Learned estimates of DFT results for known or invented materials (not first-principles results).

ML-r2SCAN+rVV10 run on Nd₅B₄C₄S₅ in #64 finished: plasma frequency = 2.10 eV
ML-r2SCAN run on Ba₂FeNiHg in #164 finished: plasma frequency = 2.43 eV
ML-r2SCAN run on Sc2MgZn2 in P4/mbm finished: plasma frequency = 3.70 eV
ML-r2SCAN run on La₄AlCu₄Si₂Pd₃ in #13 finished: plasma frequency = 2.66 eV
ML-r2SCAN run on Y₅ScIn₄ in #123 finished: plasma frequency = 2.67 eV
ML-r2SCAN run on CaScGa₂ in #123 finished: plasma frequency = 4.86 eV
ML-r2SCAN run on HfTi₅Cu₄P₆ in #25 finished: plasma frequency = 2.38 eV
ML-r2SCAN+rVV10, from the Fermi surface run on Ba3Zn3In2Sn4 in Pm finished: mean plasma frequency = 2.64 eV
ML-r2SCAN run on Ni₂Ga₉ in #10 finished: plasma frequency = 5.26 eV
ML-r2SCAN run on Hf3Co2Zn9 in Immm finished: plasma frequency = 2.82 eV
ML-r2SCAN run on Hf₅Rh₆Pt in #71 finished: plasma frequency = 3.30 eV
ML-r2SCAN run on ErPdGe in #62 finished: plasma frequency = 3.78 eV
ML-r2SCAN run on Pt15MoSe16 in Fmm2 finished: plasma frequency = 1.23 eV
ML-r2SCAN run on Ca₂Ge₂Si in #12 finished: plasma frequency = 2.45 eV
ML-r2SCAN run on Ba₂GePt₆Bi in #12 finished: plasma frequency = 3.01 eV
ML-r2SCAN run on Cu₃TeSe₂ in #12 finished: plasma frequency = 3.25 eV